Output of a DFT surrogate for known or invented materials (not calculations).

Fm-3m Al(110) on Pbam Ca2SnO4(111) by ML-r2SCAN+rVV10 with HSE06 band edges (remark: this method failed a lab check) -> electron barrier 0.52 eV
GaN(10-10) contacted by RhGa by ML-r2SCAN with HSE06 band edges (remark: this method failed a lab check) -> electron barrier 1.16 eV